Estimates for ideal, clean interfaces

Pt(001)/ZnWO4(010) interface by estimated r2SCAN+rVV10 (remark: this method failed a lab check: a work of adhesion's change between two substrates) -> W_sep 0.85 J m-2
tetragonal YB4(110) covered by D03 Fe3Al(100) by estimated r2SCAN+rVV10 -> W_sep 4.32 J m-2
Rh(111) on TiSi2(111) (C54 structure) by estimated r2SCAN+rVV10 (remark: this method has passed no lab check, and failed one on pairs that react) -> W_sep 4.55 J m-2
Pm-3m NbRh3(100) on Fm-3m Ar(100) by estimated r2SCAN+rVV10 (remark: this method failed a lab check: work of separation) -> W_sep 0.21 J m-2
Fd-3m Ti2C(111) on P4/nmm BaHCl(001) by estimated r2SCAN+rVV10 (remark: this method failed a lab check: work of separation) -> W_sep 1.02 J m-2
trigonal GeO2(10-11) covered by cubic YN(100) by estimated r2SCAN+rVV10 -> W_sep 1.83 J m-2
orthorhombic RbO(001) covered by C15 ScNi2(111) by estimated r2SCAN+rVV10 (remark: this method failed a lab check: work of separation) -> W_sep 0.51 J m-2
P-3m1 PtTe2(0001) on Fm-3m PbS(111) by estimated r2SCAN+rVV10 (remark: this method failed a lab check: work of separation) -> W_sep 0.38 J m-2
Al(111)/ScB2(10−11) interface by estimated r2SCAN+rVV10 (remark: this method has passed no lab check, and failed one on pairs that react) -> W_sep 2.32 J m-2
CaCu5-type ThIr5(10-10) covered by orthorhombic ZrSi(010) by estimated r2SCAN+rVV10 -> W_sep 4.17 J m-2
orthorhombic CoB(210) covered by monoclinic ZrTe3(001) by estimated r2SCAN+rVV10 -> W_sep 1.04 J m-2
cubic GaN(100) covered by trigonal SrMg2Sb2(10-11) by estimated r2SCAN+rVV10 -> W_sep 2.43 J m-2
Na(110)/Ta2O5(111) interface by estimated r2SCAN+rVV10 (remark: this method failed a lab check: a work of adhesion's change between two substrates) -> W_sep 1 J m-2
B2 PrMg(100) covered by cubic Nb3Sn(110) by estimated r2SCAN+rVV10 -> W_sep 2.83 J m-2
orthorhombic ZnGeN2(100) covered by hexagonal Hf(10-10) by estimated r2SCAN+rVV10 (remark: this method failed a lab check: work of separation) -> W_sep 4.2 J m-2
rhombohedral Ni3C(01-12) covered by tetragonal Hf2Ge(211) by estimated r2SCAN+rVV10 -> W_sep 4.21 J m-2
tetragonal MnO2(110) covered by hexagonal AlB2(10-11) by estimated r2SCAN+rVV10 (remark: this method failed a lab check: work of separation) -> W_sep 2.3 J m-2
hexagonal VB2(10-12) covered by orthorhombic VB(001) by estimated r2SCAN+rVV10 -> W_sep 4.38 J m-2
δ-UO3(110) covered by cubic Ag3PO4(110) by estimated r2SCAN+rVV10 -> W_sep 0.82 J m-2
Pm-3m LaPd3(110) on P-3m1 Ag2F(01-11) by estimated r2SCAN+rVV10 -> W_sep 2.29 J m-2
P4/nmm TaMoN(001) on P-3m1 Ta2C(10-10) by estimated r2SCAN+rVV10 -> W_sep 3.72 J m-2
hexagonal LaCu2(10-11) covered by rhombohedral Y2C(0001) by estimated r2SCAN+rVV10 -> W_sep 1.9 J m-2
Fm-3m InTe(100) on P-6m2 NbN(10-10) by estimated r2SCAN+rVV10 -> W_sep 0.63 J m-2
orthorhombic Sr3P4(100) covered by orthorhombic SrZrO3(010) by estimated r2SCAN+rVV10 -> W_sep 0.92 J m-2
Immm Nb3B4(001) on Fm-3m SrSe(100) by estimated r2SCAN+rVV10 (remark: this method failed a lab check: work of separation) -> W_sep 1.12 J m-2
TiSi2(111) [Fddd] covered by hcp Lu(0001) by estimated r2SCAN+rVV10 -> W_sep 3.22 J m-2
P42/mnm IrO2(110) on P4/mmm CuAu(001) by estimated r2SCAN+rVV10 -> W_sep 2.78 J m-2
hexagonal Ti5Si3(10-10) covered by hexagonal TiB2(10-11) by estimated r2SCAN+rVV10 -> W_sep 4.37 J m-2
trigonal Sc2C(01-11) covered by fcc Pd(110) by estimated r2SCAN+rVV10 -> W_sep 3.72 J m-2
cubic BaZrO3(110) covered by fcc Cu(100) by estimated r2SCAN+rVV10 (remark: this method failed a lab check: work of separation) -> W_sep 1.14 J m-2
tetragonal ZnGa2Te4(100) covered by hexagonal Pt2Si3(10-10) by estimated r2SCAN+rVV10 (remark: this method failed a lab check: work of separation) -> W_sep 0.53 J m-2
I41/a CaWO4(112) on R-3m RbHoO2(10-14) by estimated r2SCAN+rVV10 -> W_sep 0.87 J m-2